Neural-network predictions for real and hypothetical materials

Calculations on the MnTe(0001)/In2Si2O7(110) interface with ML-r²SCAN+rVV10 with HSE06 band edges yield a valence band discontinuity ΔE_v (positive if higher in MnTe) of 3.0 eV.